| Compound | Method | Remark | Energy of formation ΔE_f [eV per atom] |
|---|---|---|---|
| amorphous Si24.9Ba10.7B3.9O49N11.5 | ML-r2SCAN+rVV10 | a learned potential made the glass | -2.67 |
| amorphous Al62B38 oxynitride with 22% N | ML-r2SCAN+rVV10 | a learned potential made the glass | -2.52 |
| amorphous Si29.1La6.2Ti1.1O51.5N12.1 | ML-r2SCAN+rVV10 | a learned potential made the glass | -2.72 |
| amorphous zirconium-molybdenum-boron-nitrogen (66 at.% Zr, 23 at.% Mo, 4 at.% B and 7 at.% N) | ML-r²SCAN | a learned potential made the glass | -0.13 |
| amorphous Si87Al13 oxynitride with 65% N | ML-r2SCAN+rVV10 | a learned potential made the glass | -1.67 |
| amorphous titanium-silicon-tellurium (24 at.% Ti, 67 at.% Si and 9 at.% Te, ρ = 2.239 g/cm³) | ML-r2SCAN+rVV10 | a learned potential made the glass | -0.01 |
| amorphous Co47B22Zr9Fe22 | ML-r²SCAN | a learned potential made the glass | -0.07 |
| amorphous C55Al30Zr15 oxide | ML-r2SCAN+rVV10 | a learned potential made the glass | -2.73 |
| amorphous germanium-arsenic-tellurium (24 at.% Ge, 50 at.% As and 26 at.% Te) | ML-r2SCAN+rVV10 | a learned potential made the glass | 0.10 |
| amorphous gallium-antimony-selenium (10 at.% Ga, 41 at.% Sb and 49 at.% Se) | ML-r2SCAN+rVV10 | a learned potential made the glass | -0.23 |
| amorphous Hf-Sc-Ta-O (cation ratio Hf:Sc:Ta = 75:16:9) | ML-r2SCAN+rVV10 | a learned potential made the glass | -3.69 |
| amorphous iron-silicon-boron-sulfur (11 at.% Fe, 16 at.% Si, 52 at.% B and 21 at.% S, ρ = 2.481 g/cm³) | ML-r2SCAN+rVV10 | a learned potential made the glass | 0.02 |
| amorphous Ge50Sb39Te11 | ML-r2SCAN+rVV10 | a learned potential made the glass | 0.15 |
| amorphous Ta-Sr-Y-Al-O (cation ratio Ta:Sr:Y:Al = 40:33:19:8) | ML-r2SCAN+rVV10 | a learned potential made the glass | -3.35 |
| amorphous Sc53Ti47 oxide | ML-r2SCAN+rVV10 | a learned potential made the glass | -3.56 |
| amorphous Si0.802N0.198:H (19 at.% H, ρ = 2.431 g/cm³) | ML-r2SCAN+rVV10 | a learned potential made the glass | -0.09 |
| amorphous gallium-silicon-selenium (22 at.% Ga, 30 at.% Si and 48 at.% Se) | ML-r2SCAN+rVV10 | a learned potential made the glass | -0.32 |
| amorphous Zn-doped Al2O3 (17 cation % Zn) | ML-r2SCAN+rVV10 | a learned potential made the glass | -2.99 |
| amorphous titanium-boron-hydrogen (13 at.% Ti, 75 at.% B and 12 at.% H, ρ = 1.886 g/cm³) | ML-r2SCAN+rVV10 | a learned potential made the glass | -0.13 |
| amorphous Hf-Y-O (cation ratio Hf:Y = 51:49) | ML-r2SCAN+rVV10 | a learned potential made the glass | -3.77 |
| amorphous germanium-tellurium-selenium (28 at.% Ge, 31 at.% Te and 41 at.% Se) | ML-r2SCAN+rVV10 | a learned potential made the glass | -0.09 |
| amorphous Si43Ti12Ta30W15 | ML-r²SCAN | a learned potential made the glass | -0.25 |
| amorphous Ge81Ca19 oxynitride with 50% N | ML-r2SCAN+rVV10 | a learned potential made the glass | -1.21 |
| amorphous Zn-La-Si-O (cation ratio Zn:La:Si = 58:29:13) | ML-r2SCAN+rVV10 | a learned potential made the glass | -2.52 |
| amorphous silver-germanium-tellurium (22 at.% Ag, 41 at.% Ge and 37 at.% Te) | ML-r2SCAN+rVV10 | a learned potential made the glass | 0.08 |
| amorphous Al-Ca-In-O (cation ratio Al:Ca:In = 53:24:23) | ML-r2SCAN+rVV10 | a learned potential made the glass | -2.88 |
| amorphous Ca70Co30 oxide | ML-r2SCAN+rVV10 | a learned potential made the glass | -2.61 |
| amorphous Si71K24Hf5 oxide | ML-r2SCAN+rVV10 | a learned potential made the glass | -2.93 |
| amorphous W-Sn-Zn-O (cation ratio W:Sn:Zn = 58:29:13) | ML-r2SCAN+rVV10 | a learned potential made the glass | -2.06 |
| amorphous C66Y16N14H4 at 2.369 g/cm³ | ML-r2SCAN+rVV10 | a learned potential made the glass | -0.21 |
| amorphous iridium-magnesium-phosphorus (44 at.% Ir, 18 at.% Mg and 38 at.% P) | ML-r²SCAN | a learned potential made the glass | -0.54 |
| amorphous Al58Mg17Si13Hf12 oxide | ML-r2SCAN+rVV10 | a learned potential made the glass | -3.22 |